Rough figures, taken from calculations and perturbed at random

o-hafnium oxide [Pca2_1], O-site vacancy neighboring H in an interstitial position by approximate HSE (remark: the atom fills the vacancy) -> association energy (energy released on pairing) for V_{O}^0 + H_{i}^+ → (V_{O}-H_{i})^+ 3 eV
3C-silicon carbide [F-43m], B incorporated on the C sublattice neighboring B incorporated on the C sublattice by approximate HSE -> association energy (energy released on pairing) for B_{C}^0 + B_{C}^0 → (B_{C}-B_{C})^0 1.25 eV